Surrogate-model predictions

ML-r²SCAN+rVV10 gives NaCl-type ThGe(100) deposited on cuprite cuprous oxide (110) (remark: this method failed a lab check: work of separation) a work of separation of 2.38 J/m².